Neural-network predictions for real and hypothetical materials:

At the ML-r²SCAN, quasi-harmonic to first order level, MnP<sub>2</sub>RuY (I-4m2) shows a mean linear thermal expansion coefficient at room temperature from r2SCAN of 9.6 ×10⁻⁶ K⁻¹. According to ML-DFT-r2SCAN, As<sub>2</sub>O<sub>9</sub>S<sub>2</sub> (P-62c) has a direction-averaged coefficient of linear thermal expansion (CLTE) at room temperature of 21.1 ×10⁻⁶ K⁻¹. According to ML-r²SCAN, quasi-harmonic to first order, CoGaPtTi (I-4m2) has a mean linear thermal expansion coefficient at room temperature from r2SCAN of 9.6 ×10⁻⁶ K⁻¹. According to ML-DFT-r2SCAN, Bi<sub>2</sub>SSr<sub>4</sub> (Cmce) has a direction-averaged coefficient of linear thermal expansion (CLTE) at room temperature of 16.2 ×10⁻⁶ K⁻¹. According to ML-DFT-r2SCAN, CoCrSi (Pnma) has a direction-averaged coefficient of linear thermal expansion (CLTE) at room temperature of 8.8 ×10⁻⁶ K⁻¹. According to ML-DFT-r2SCAN, TaVB4 (P6/mmm) has a direction-averaged coefficient of linear thermal expansion (CLTE) at room temperature of 6.1 ×10⁻⁶ K⁻¹. At the ML-r²SCAN, quasi-harmonic to first order level, O<sub>9</sub>Sb<sub>4</sub>Zn (P2/c) shows a mean linear thermal expansion coefficient at room temperature from r2SCAN of 5.4 ×10⁻⁶ K⁻¹. At the ML-r²SCAN, quasi-harmonic to first order level, CeNp3O8 (Cmmm) shows a mean linear thermal expansion coefficient at room temperature from r2SCAN of 8.1 ×10⁻⁶ K⁻¹. At the ML-r²SCAN, quasi-harmonic to first order level, As<sub>3</sub>CsRaSr<sub>3</sub> (R3m) shows a mean linear thermal expansion coefficient at room temperature from r2SCAN of 14.6 ×10⁻⁶ K⁻¹. According to ML-r²SCAN, quasi-harmonic to first order, PbPtZr<sub>6</sub> (Pm-3) has a mean linear thermal expansion coefficient at room temperature from r2SCAN of 8.6 ×10⁻⁶ K⁻¹. According to ML-DFT-r2SCAN, Np3Re5Si4C3 (Fmmm) has a direction-averaged coefficient of linear thermal expansion (CLTE) at room temperature of 6.0 ×10⁻⁶ K⁻¹. According to ML-r²SCAN, quasi-harmonic to first order, Ba2InRhO6 (Fm-3m) has a mean linear thermal expansion coefficient at room temperature from r2SCAN of 10.0 ×10⁻⁶ K⁻¹. According to ML-r²SCAN, quasi-harmonic to first order, Al3Ga4BSe9O3 (P-1) has a mean linear thermal expansion coefficient at room temperature from r2SCAN of 7.7 ×10⁻⁶ K⁻¹. According to ML-r²SCAN, quasi-harmonic to first order, As<sub>3</sub>Ba<sub>6</sub>KO<sub>34</sub>P<sub>8</sub> (P2<sub>1</sub>/c) has a mean linear thermal expansion coefficient at room temperature from r2SCAN of 12.1 ×10⁻⁶ K⁻¹. According to ML-DFT-r2SCAN, BPRh<sub>2</sub>Sr (P-6m2) has a direction-averaged coefficient of linear thermal expansion (CLTE) at room temperature of 10.0 ×10⁻⁶ K⁻¹. At the ML-r²SCAN, quasi-harmonic to first order level, AgAs<sub>4</sub>InSi<sub>2</sub> (I-4) shows a mean linear thermal expansion coefficient at room temperature from r2SCAN of 6.2 ×10⁻⁶ K⁻¹. At the ML-r²SCAN+rVV10 level, Cu<sub>4</sub>Li<sub>5</sub>S<sub>2</sub>Se<sub>2</sub>Te<sub>3</sub>V (Pnma) shows a direction-averaged coefficient of linear thermal expansion (CLTE) at room temperature of 18.5 ×10⁻⁶ K⁻¹. At the ML-r²SCAN, quasi-harmonic to first order level, Cs6Gd2HfBeO17 (R3) shows a mean linear thermal expansion coefficient at room temperature from r2SCAN of 17.4 ×10⁻⁶ K⁻¹. According to ML-r²SCAN+rVV10, PdSe2 (P4/mmm) has a direction-averaged coefficient of linear thermal expansion (CLTE) at room temperature of 9.6 ×10⁻⁶ K⁻¹. At the ML-DFT-r2SCAN level, scandium dioxide (P4<sub>2</sub>/mnm) shows a direction-averaged coefficient of linear thermal expansion (CLTE) at room temperature of 4.7 ×10⁻⁶ K⁻¹. At the ML-DFT-r2SCAN level, O<sub>7</sub>SnTiW (C2) shows a direction-averaged coefficient of linear thermal expansion (CLTE) at room temperature of 5.3 ×10⁻⁶ K⁻¹. According to ML-r²SCAN+rVV10, Ni4Sb3Te2 (P-6m2) has a direction-averaged coefficient of linear thermal expansion (CLTE) at room temperature of 13.6 ×10⁻⁶ K⁻¹. According to ML-r²SCAN, quasi-harmonic to first order, Au<sub>3</sub>Bi<sub>4</sub>Sc<sub>3</sub> (I-43d) has a mean linear thermal expansion coefficient at room temperature from r2SCAN of 16.1 ×10⁻⁶ K⁻¹. At the ML-r²SCAN, quasi-harmonic to first order level, O<sub>6</sub>SbScSn (Cmmm) shows a mean linear thermal expansion coefficient at room temperature from r2SCAN of 3.8 ×10⁻⁶ K⁻¹. According to ML-r²SCAN, quasi-harmonic to first order, AuNb<sub>2</sub>Ta (P4/nmm) has a mean linear thermal expansion coefficient at room temperature from r2SCAN of 7.9 ×10⁻⁶ K⁻¹. According to ML-r²SCAN, quasi-harmonic to first order, Be<sub>7</sub>O<sub>8</sub>Zn (P3m1) has a mean linear thermal expansion coefficient at room temperature from r2SCAN of 5.0 ×10⁻⁶ K⁻¹. According to ML-DFT-r2SCAN, TmTe (P63/mmc) has a direction-averaged coefficient of linear thermal expansion (CLTE) at room temperature of 12.9 ×10⁻⁶ K⁻¹. According to ML-r²SCAN+rVV10, quasi-harmonic to first order, H<sub>6</sub>O<sub>6</sub>PbRb<sub>2</sub> (R-3) has a mean linear thermal expansion coefficient at room temperature from r2SCAN of 27.0 ×10⁻⁶ K⁻¹. At the ML-r²SCAN+rVV10 level, Na3Sc2SbS6 (C2/m) shows a direction-averaged coefficient of linear thermal expansion (CLTE) at room temperature of 17.8 ×10⁻⁶ K⁻¹. According to ML-DFT-r2SCAN, I<sub>3</sub>O<sub>8</sub>TmZn<sub>2</sub> (P1) has a direction-averaged coefficient of linear thermal expansion (CLTE) at room temperature of 9.1 ×10⁻⁶ K⁻¹. At the ML-DFT-r2SCAN level, N<sub>2</sub>ScTi (P4/mmm) shows a direction-averaged coefficient of linear thermal expansion (CLTE) at room temperature of 7.5 ×10⁻⁶ K⁻¹. According to ML-DFT-r2SCAN, C<sub>2</sub>FeV<sub>2</sub> (I4/mmm) has a direction-averaged coefficient of linear thermal expansion (CLTE) at room temperature of 6.6 ×10⁻⁶ K⁻¹.